Approximate values from a learned model for materials that may not exist:

When an AlP/4H-SiC gate stack is calculated with ML-r2SCAN with hybrid band edges (remark: a learned potential made the glass; this method failed a lab check), the electron barrier is 0.27 eV.

When a Sn0.8Lu0.2O1.9/GaN gate stack is calculated with ML-r2SCAN with hybrid band edges (remark: a learned potential made the glass; this method failed a lab check), the electron barrier is -0.90 eV.

When a Hf0.7Al0.3O1.85/ML MoTe2 gate stack is calculated with ML-r2SCAN with hybrid band edges (remark: a learned potential made the glass; this method failed a lab check), the electron barrier is 1.78 eV.

We ran ML-r2SCAN with hybrid band edges on a Zr0.6La0.4O1.8/4H-SiC gate stack (remark: a learned potential made the glass; this method failed a lab check) and found that its electron barrier is 0.34 eV.

When a Ba2Al2O5/4H-SiC gate stack is calculated with ML-r2SCAN with hybrid band edges (remark: a learned potential made the glass; this method failed a lab check), the electron barrier is 0.64 eV.

When amorphous Hf0.8Al0.2O1.38N0.35 on GaN is calculated with ML-r2SCAN with hybrid band edges (remark: a learned potential made the glass; this method failed a lab check), the electron barrier is 1.45 eV.

We ran ML-r2SCAN with hybrid band edges on a Sn0.8Ga0.2Te1.1/4H-SiC gate stack (remark: a learned potential made the glass; this method failed a lab check) and found that its electron barrier is 0.21 eV.

We ran ML-r2SCAN with hybrid band edges on amorphous CaO on 4H-SiC (remark: a learned potential made the glass; this method failed a lab check) and found that its electron barrier is -0.60 eV.

We ran ML-r2SCAN with hybrid band edges on amorphous Ga0.6La0.4O1.5 on GaN (remark: a learned potential made the glass; this method failed a lab check) and found that its electron barrier is 1.14 eV.

When a Ga0.7Lu0.3O1.5/4H-SiC gate stack is calculated with ML-r2SCAN with hybrid band edges (remark: a learned potential made the glass; this method failed a lab check), the electron barrier is -0.60 eV.

When amorphous Ti0.8La0.2O1.63N0.18 on GaN is calculated with ML-r2SCAN with hybrid band edges (remark: a learned potential made the glass; this method failed a lab check), the electron barrier is 0.64 eV.

When a Zr0.7Sr0.3O1.7/GaN gate stack is calculated with ML-r2SCAN with hybrid band edges (remark: a learned potential made the glass; this method failed a lab check), the electron barrier is 1.73 eV.

When amorphous Nb0.7Pr0.3O2.2 on GaN is calculated with ML-r2SCAN with hybrid band edges (remark: a learned potential made the glass; this method failed a lab check; 4f levels left out), the electron barrier is 1.13 eV.

When a Sc0.8Sm0.2O0.91N0.39/ML WSe2 gate stack is calculated with ML-r2SCAN with hybrid band edges (remark: a learned potential made the glass; this method failed a lab check; 4f levels left out), the electron barrier is 2.03 eV.

We ran ML-r2SCAN with hybrid band edges on a Mg0.7Al0.3O1.15/4H-SiC gate stack (remark: a learned potential made the glass; this method failed a lab check) and found that its electron barrier is 0.28 eV.

When an Y0.8Yb0.2O1.5/ML MoS2 gate stack is calculated with ML-r2SCAN with hybrid band edges (remark: a learned potential made the glass; this method failed a lab check), the electron barrier is 3.47 eV.

When a Ca0.7Nb0.3O1.45/GaN gate stack is calculated with ML-r2SCAN with hybrid band edges (remark: a learned potential made the glass; this method failed a lab check), the electron barrier is 1.42 eV.

We ran ML-r2SCAN with hybrid band edges on a Be0.7Ta0.3O1.15/GaN gate stack (remark: a learned potential made the glass; this method failed a lab check) and found that its electron barrier is 1.83 eV.

When an In0.7Al0.3O1.5/GaN gate stack is calculated with ML-r2SCAN with hybrid band edges (remark: a learned potential made the glass; this method failed a lab check), the electron barrier is -0.94 eV.

When a Ta0.9Al0.1O2.4/4H-SiC gate stack is calculated with ML-r2SCAN with hybrid band edges (remark: a learned potential made the glass; this method failed a lab check), the electron barrier is 0.33 eV.

When a Ta0.9Hf0.1O2.45/Si gate stack is calculated with ML-r2SCAN with hybrid band edges (remark: a learned potential made the glass; this method failed a lab check), the electron barrier is 0.67 eV.

We ran ML-r2SCAN with hybrid band edges on a Nb0.9Ta0.1O2.5/AlGaAs2 gate stack (remark: a learned potential made the glass; this method failed a lab check) and found that its electron barrier is -0.20 eV.

When a Mg0.6Al0.4O1.2/4H-SiC gate stack is calculated with ML-r2SCAN with hybrid band edges (remark: a learned potential made the glass; this method failed a lab check), the electron barrier is 0.41 eV.

We ran ML-r2SCAN with hybrid band edges on a Si0.8In0.2O1.9/ML WS2 gate stack (remark: a learned potential made the glass; this method failed a lab check) and found that its electron barrier is 1.01 eV.